Output of a DFT surrogate for real and hypothetical materials (not first-principles results).

ML-DFT-HSE06 predicts that SrHfTeO$_6$ (space group P312) has a high-frequency relative permittivity of 3.21.

ML-r²SCAN and r²SCAN+rVV10 predicts that CsBi$_3$Se$_5$ (space group Pnma) has a high-frequency relative permittivity of 11.1.

ML-DFT-r2SCAN predicts that CoSc$_2$O$_4$ (space group Cmcm) has a high-frequency dielectric constant ε$_∞$ (r2SCAN) of 4.94.

ML-DFT-r2SCAN gives Mg2ThS4 (space group Imma) a high-frequency dielectric constant ε$_∞$ (r2SCAN) of 5.07.

ML-DFT-r2SCAN gives RbNaPdSe2 (space group P21/m) a high-frequency dielectric constant ε$_∞$ (r2SCAN) of 6.34.

ML-DFT-HSE06 gives CaSe$_2$F$_{10}$ (space group Pc) a high-frequency relative permittivity of 2.17.

ML-DFT-HSE06 gives Sr$_2$In$_2$O$_5$ (space group Pnma) a high-frequency relative permittivity of 3.67.

ML-DFT-r2SCAN gives NaPrSnS$_3$ (space group P3m1) a high-frequency relative permittivity of 7.17.

ML-r²SCAN and r²SCAN+rVV10 predicts that CsCdBr3 (space group Pnma) has a high-frequency relative permittivity of 3.46.

ML-r²SCAN+U and HSE06 predicts that Rb$_2$NiO$_3$ (space group Cmce) has a high-frequency relative permittivity of 3.44.

ML-DFT-r2SCAN predicts that Sr$_3$MgPtO$_6$ (space group P$\bar{6}$) has a high-frequency relative permittivity of 4.15.

ML-r²SCANh predicts that CaSiMoO6 (space group R-3m) has a high-frequency relative permittivity of 4.05.

ML-DFT-HSE06 predicts that KRbSnF6 (space group Fm-3m) has a high-frequency relative permittivity of 1.86.

ML-r²SCANh gives ScRhSe (space group F-43m) a high-frequency relative permittivity of 14.1.

ML-DFT-r2SCAN predicts that Sc$_3$V$_6$Ag$_3$Te$_8$As$_4$ (space group P$\bar{1}$) has a high-frequency relative permittivity of 18.0.

ML-DFT-r2SCAN gives K$_2$HgBr$_4$ (space group Cm) a high-frequency dielectric constant ε$_∞$ (r2SCAN) of 3.07.

ML-DFT-r2SCAN predicts that Y$_3$MgAlS$_7$ (space group P6$_3$) has a high-frequency relative permittivity of 5.97.

ML-r²SCAN and r²SCAN+rVV10 gives Os$_4$GeSi$_7$ (space group Cc) a high-frequency relative permittivity of 17.9.

ML-DFT-HSE06 predicts that Sb2O2(SeO4) (space group Ccce) has a high-frequency relative permittivity of 4.18.

ML-r²SCAN+U and HSE06 gives Cu4MoO5 (space group Cm) a high-frequency relative permittivity of 5.78.

ML-DFT-HSE06 gives Ba$_2$SiO$_4$ (space group Cmc2$_1$) a high-frequency relative permittivity of 3.13.

ML-DFT-HSE06 predicts that Y$_2$Al$_3$HO$_8$ (space group Cmme) has a high-frequency relative permittivity of 3.07.

ML-DFT-HSE06 predicts that Y$_8$Al$_7$CrO$_{24}$ (space group P$\bar{1}$) has a high-frequency relative permittivity of 3.79.

ML-r²SCAN+rVV10 and HSE06 predicts that Sb$_3$AsO$_6$ (space group P$\bar{1}$) has a high-frequency relative permittivity of 4.24.